Estimated by a model fitted to DFT

* fcc copper(100) deposited on cubic yttrium dodecaboride (110): estimated r2SCAN+rVV10 work of separation 3.58 J/m²